Neural-network predictions for materials that may not exist (not calculations):

Task: estimate the ML-HSE result for Sc2VTe5 in C2/c, #15.
Answer: predicted VBM–CBM gap 0.03 eV

Task: estimate the ML-HSE result for Y3SbS in Cmcm, #63.
Answer: predicted VBM–CBM gap 0.00 eV